Surrogate-model predictions

Calculations on CsCl-type PrCd(100) deposited on orthorhombic TaNi₃(010) with estimated r2SCAN+rVV10 yield a W_sep of 3.65 J m-2.